| Compound | Space group | Theory | Bulk modulus K [GPa] |
|---|---|---|---|
| In₉Al₆Ta₂YO₂₂ | No. 18 | ML-r2SCAN | 121 |